CdS1−xSex (x = 0.1875)/In0.9375Ga0.0625As0.125P0.875 (substrate: InP(001)) by ML-HSE06 + spin-orbit coupling (remark: this method failed a lab check) => hole barrier from the first layer into the second -0.8 eV
amorphous 39.9In2O3–53.1SnO2–7ZnO (mol%) by ML-r2SCAN meta-GGA (remark: a learned potential made the glass) => static dielectric constant 16